Output of a DFT surrogate for materials that may not exist:

We ran ML-DFT-r2SCAN on Ca3Cu4Zn7 (space group I2_13, cubic) and found that its plasma frequency is 4.08 eV. We ran ML-DFT-r2SCAN on NpCr2Ga4Rh6 (space group Fmm2, orthorhombic) and found that its plasma frequency is 1.95 eV. We ran ML-DFT-r2SCAN on Ni2RhSb (space group I-4m2, tetragonal) and found that its plasma frequency is 5.03 eV. When CuAu6Zn5 (space group Cmmm, orthorhombic) is calculated with ML-DFT-r2SCAN, the plasma frequency is 8.52 eV. We ran ML-DFT-r2SCAN on Zr4Rh3Ir (space group I4/mmm) and found that its plasma frequency is 5.61 eV. When KCuPaS4 (space group P21/m) is calculated with ML-DFT-r2SCAN, the plasma frequency is 2.69 eV. When SrMg2Cu2 (space group I4/mmm, tetragonal) is calculated with ML-DFT-r2SCAN, the plasma frequency is 5.82 eV. We ran ML-DFT-r2SCAN on K2Na3B3 (space group P-1) and found that its plasma frequency is 3.14 eV. When BaPt6B3 (space group P1, triclinic) is calculated with ML-DFT-r2SCAN, the plasma frequency is 2.99 eV. When ZrRe2 (space group R-3m, rhombohedral) is calculated with ML-DFT-r2SCAN, the plasma frequency is 4.21 eV. We ran ML-DFT-r2SCAN on La2CoIr2 (space group Immm, orthorhombic) and found that its plasma frequency is 2.92 eV. When SnSi5 (space group Cmce, orthorhombic) is calculated with ML-DFT-r2SCAN, the plasma frequency is 1.68 eV. We ran ML-DFT-r2SCAN on Y5P4Te (space group Immm) and found that its plasma frequency is 3.21 eV. We ran ML-DFT-r2SCAN on Mn3C (space group Pnma, orthorhombic) and found that its plasma frequency is 1.84 eV. When Y2MgZr9Co4Si9Ru15 (space group P21/m) is calculated with ML-DFT-r2SCAN, the plasma frequency is 1.94 eV. We ran ML-DFT-r2SCAN on TiFeP (space group Pm, monoclinic) and found that its plasma frequency is 1.49 eV. When Pd7SeAs2Te2 (space group I4/mmm, tetragonal) is calculated with ML-DFT-r2SCAN, the plasma frequency is 4.73 eV. When Li24Ho5Al3Mo (space group P6_3/mmc, hexagonal) is calculated with ML-DFT-r2SCAN, the plasma frequency is 2.15 eV. When La3ZrTe4 (space group Pc) is calculated with ML-r²SCAN+rVV10, the plasma frequency is 2.10 eV. We ran ML-DFT-r2SCAN on Ba2Sr2Cu (space group P4/mmm, tetragonal) and found that its plasma frequency is 2.37 eV. We ran ML-DFT-r2SCAN on Zr7TaC8 (space group Fm-3m, cubic) and found that its plasma frequency is 4.26 eV. We ran ML-DFT-r2SCAN on LaTbNb4Fe18 (space group Pm, monoclinic) and found that its plasma frequency is 2.11 eV. We ran ML-DFT-r2SCAN on Sr2ScTiO6 (space group Fm-3m, cubic) and found that its plasma frequency is 2.19 eV. When MgIn3Ag4Os6Ru2 (space group Fm-3m, cubic) is calculated with ML-DFT-r2SCAN, the plasma frequency is 3.77 eV. We ran ML-DFT-r2SCAN on Li3Mg2In3 (space group P-62m, hexagonal) and found that its plasma frequency is 5.94 eV. When Al17Ni5Ge5Ru4 (space group P6_3mc, hexagonal) is calculated with ML-DFT-r2SCAN, the plasma frequency is 2.15 eV. We ran ML-DFT-r2SCAN on RhPtBi2 (space group Pm, monoclinic) and found that its plasma frequency is 5.40 eV. When Zr4InC2Sb (space group P-6m2, hexagonal) is calculated with ML-DFT-r2SCAN, the plasma frequency is 4.08 eV. When Sr8NiMn2N8 (space group C2/m, monoclinic) is calculated with ML-DFT-r2SCAN, the plasma frequency is 0.90 eV. When CrCoGe3Te7 (space group Cmc2_1, orthorhombic) is calculated with ML-DFT-r2SCAN, the plasma frequency is 1.52 eV. We ran ML-DFT-r2SCAN on Sr2Ag5Ge4 (space group Fmmm, orthorhombic) and found that its plasma frequency is 3.76 eV. When Ag2Ir6B (space group Fm-3m, cubic) is calculated with ML-DFT-r2SCAN, the plasma frequency is 5.56 eV.